Estimated by a model fitted to DFT

ML-estimated r2SCAN+rVV10 gives Pnma CaZrO3(100) on Fm-3m Li3Sb(110) a work of separation of 1.06 J/m².
ML-estimated r2SCAN+rVV10 predicts that a film of CsCuO(110) on YPO₄(100) has a work of separation of 0.34 J/m².